Neural-network predictions for possibly hypothetical materials.

ML-RPBE run on Ga3MnSc2 in No. 69, (110) surface finished: RPBE Ead(CH3) = 0.53 eV
an ML model of a dielectric-dependent hybrid + spin-orbit coupling run on β-Al1.5In0.25Ga0.25O3–β-AlxIn1−xGaO3 (x = 0.75) heterointerface, coherently strained to (010)-oriented β-In0.25Ga1.75O3 (remark: this method failed a lab check) finished: valence band offset Ev(β-Al1.5In0.25Ga0.25O3) − Ev(β-Al0.75In0.25GaO3) = -0.20 eV
ML-r²SCAN+U run on CuSiCl6 in P-31c finished: bulk modulus K = 13.1 GPa
ML-r²SCAN with HSE06 band edges run on BaSiO3 in R-3m, K on Ba's site, in the growth that favours it most (remark: further charges may be stable) finished: ΔHf (EF = E_VBM + Eg/2) = -0.85 eV
ML-r²SCAN+rVV10 run on Y2SbTe in No. 166 finished: shear modulus G = 38.5 GPa
ML-DFT (r2SCAN) run on MoZrSi4 in No. 22 finished: estimated electronic band gap = 0.00 eV
ML-hybrid DFT (HSE06) run on Fe2NiO4 in No. 74 finished: high-frequency relative permittivity = 5.32
ML-DFT (r2SCAN) run on Cu3PdNi2 in No. 166, (10-11) surface finished: surface formation energy = 1.85 J/m^2
ML-DFT (r2SCAN) run on amorphous Si67Sc21Ti12 oxide (remark: a learned potential made the glass) finished: energy of formation = -3.07 eV/atom
an ML model of a dielectric-dependent hybrid + spin-orbit coupling run on NaTa0.25Sb0.75O3/SrHf0.25Ti0.75O3 on PbHf0.75Ti0.25O3(001) (remark: this method failed a lab check) finished: conduction band offset Ec(SrHf0.25Ti0.75O3) − Ec(NaTa0.25Sb0.75O3) = 0.71 eV
ML-hybrid DFT (HSE06) run on a-Si0.71Mg0.29OxNy (N/(N+O) = 0.24) (remark: a learned potential made the glass) finished: estimated energy gap including band tails = 4.51 eV
ML-DFT (r2SCAN) run on NiSb/CdS (0001) interface finished: specific interfacial energy = 0.72 J/m^2